Surrogate-model predictions for materials that may not exist (not simulated directly).

When manganese tin oxide (MnSn2O6) (space group Pbcn) is calculated with ML-r2SCAN+U, the valence-band hole effective mass is 5 mₑ.

When B1 Cu2 Ga1 S4 (space group I-4) is calculated with ML-HSE, the high-frequency dielectric constant is 6.6.

When non-crystalline Ta14.9Si12.7Y7.8O45.2N19.4 is calculated with ML-r²SCAN (remark: a learned potential made the glass), the formation energy per atom is -2.5 eV atom⁻¹.

We ran ML-r²SCAN on the (0001) surface of Ga2(CN2)3 (space group R-3c) and found that its surface energy σ is 0.5 J m-2.

We ran ML-r2SCAN+rVV10 with HSE06 band edges on the K-terminated KMgF3(001)/Os(0001) interface and found that its Schottky barrier to the conduction band is 6.1 eV.

When intermetallic Mg2Ta3Ga3 (space group P4) is calculated with ML-PBEsol+SOC, the room-temperature resistivity is 51 uOhm cm.

We ran ML-r2SCAN+rVV10 with HSE06 band edges on the hexagonal NbSe2(0001)/hexagonal Na3As(0001) contact (remark: this method failed a lab check) and found that its Schottky barrier to the conduction band is 0.5 eV.

We ran ML-HSE06+SOC on the InAlP (6.25% In)/AlAsP (56.25% P) interface (substrate: GaAs(001)) (remark: this method failed a lab check) and found that its conduction band lineup (AlAs0.4375P0.5625 measured from In0.0625Al0.9375P) is 0.1 eV.

We ran ML-r²SCAN on ZrSc2Ag3 (space group P4/mmm) and found that its plasma energy is 4.4 eV.

We ran ML-r²SCAN on a Mo3C/a-HfO2 stack, with 2 O/nm² at the interface (remark: a learned potential made the glass) and found that its unrelaxed work of separation is 3.0 J m-2.

We ran ML-r2SCAN+rVV10 with HSE06 band edges on the monoclinic Pb2O3(10-1)/tetragonal AgIn5Se8(001) heterointerface and found that its valence band lineup (Pb2O3 measured from AgIn5Se8) is -0.8 eV.

When hydrogen in an interstitial position in NbS3 (niobium trisulfide) (space group P21/c) (optimal growth conditions for forming the defect) is calculated with ML-r2SCAN+rVV10 with HSE06 band edges (remark: further charges may be stable), the defect formation enthalpy with the Fermi energy at midgap is 1.3 eV.

When the β-Ga2O3/β-(In0.125Al0.875)2O3 interface (substrate: β-Ga2O3(001)) is calculated with an ML model of a dielectric-dependent hybrid+SOC (remark: this method failed a lab check), the valence band lineup (β-Ga2O3 measured from β-In0.25Al1.75O3) is 0.4 eV.

We ran an ML model of a learned potential on non-crystalline tellurium-selenium (84 at.% Te and 16 at.% Se) and found that its mass density (ρ) is 5.7 g/cm^3.

We ran an ML model of the study of adsorption in HSE06+D4 (starting from r2SCAN+rVV10's structures) on the (100) surface of pirquitasite (silver zinc tin sulfide) (space group I-4) and found that its ΔE_ads of S (HSE06-D4) is -0.2 eV.

When amorphous La0.8P0.2O1.5 on 4H-SiC is calculated with ML-r2SCAN with hybrid band edges (remark: a learned potential made the glass; this method failed a lab check), the conduction band lineup (La0.8P0.2O1.5 measured from 4H-SiC) is 1.0 eV.

We ran ML-r²SCAN on intermetallic CaAl2Rh9 (201) (space group P-1) and found that its WF is 4.4 eV.

We ran ML-RPBE on the (112) surface of ZnSiAs2 (zinc silicon arsenide) (space group I-42d) and found that its RPBE ΔE_ads(*H) is -0.2 eV.

We ran ML-RPBE on the (111) surface of Pt3In (space group Pm-3m) and found that its ΔE_ads(COOH) at the RPBE level is -0.5 eV.

When Ca1 Ga2 O7 Sb2 (space group Fdd2) is calculated with ML-r²SCAN, the valence-band hole effective mass is 2.1 mₑ.

We ran ML-r²SCAN on gallium mercury fluoride (GaHgF8) (space group P-1) and found that its G-modulus is 9 GPa.

We ran ML-HSE on interstitial H in CaAu2O4 (space group I41/a) (remark: further charges may be stable) and found that its (+1/0) thermodynamic transition level above the valence band edge is 2.4 eV.

When the hexagonal SrPd5(10-10)/rhombohedral RbHoSe2(10-14) contact, fit 2 is calculated with ML-r2SCAN+rVV10 with HSE06 band edges (remark: this method failed a lab check; 4f levels left out), the Schottky barrier to the conduction band is 1.2 eV.

We ran ML-HSE06+SOC on the ZnTe/Zn0.375Cd0.5625Mg0.0625Se interface (substrate: GaSb(110)) (remark: this method failed a lab check) and found that its valence band lineup (ZnTe measured from Zn0.375Cd0.5625Mg0.0625Se) is 0.8 eV.